# Approximate values from a learned model for real and hypothetical materials

Zn₂Li₈As₂Se₃ in R3̄m / ML-r²SCAN+rVV10 / predicted derivative of the smallest direct gap with respect to ln V: -1.14 eV